Surrogate-model predictions

We ran ML-estimated r²SCAN on palladium diffusing interstitially in rhombohedral YOF [R-3m, No. 166] (neutral charge state) and found that its migration barrier is 1.34 eV.
We ran ML-HSE on the $\mathrm{Si_{O}}$–$\mathrm{Ti_{Zn}}$ pair in ZnO and found that its pairing energy for E$_F$ at the VBM (positive means attraction) is -2.06 eV.